These calculated values have been blurred a little, so none is exact

1. Co, He atom at an interstitial site, hcp: approximate r2SCAN migration barrier (in all three dimensions) 0.35 eV
2. WSe2, interstitial Br with charge +1, bulk 2H: approximate r2SCAN kinetic barrier to long-range diffusion (within the (0 0 1) plane) 0.18 eV
3. SrTiO3, interstitially diffusing Br, q = +1, tetragonal: approximate HSE06 (remark: The lowest form's or the saddle's largest moves, in the smaller cell and then in HSE06, add up to over 0.8 Å, so HSE06's value is less sure) migration barrier (in all three dimensions) 1.7 eV
4. α-Al2O3, Si_i [+4]: approximate r2SCAN (remark: r2SCAN's barrier changed by +0.51 eV from the smaller supercell to the larger, so it may not be converged in the cell's size) migration enthalpy (in all three dimensions) 3.02 eV
5. LaAlO3, 0 state of the Pt interstitial, rhombohedral: approximate r2SCAN migration barrier (in all three dimensions) 1.39 eV
6. rhombohedral LiTaO3, interstitial Ru in charge state +2: approximate r2SCAN migration barrier (in all three dimensions) 3.09 eV
7. HfO2 (space group P21/c), interstitial sulfur diffusion, monoclinic, charge +2: approximate HSE06 diffusion barrier (within the (1 0 0) plane) 2.38 eV
8. GeO2, Cu on interstitial sites carrying total charge +2, α-quartz, unpaired electrons: 1: approximate r2SCAN long-range migration barrier (along [0 0 1]) 0.15 eV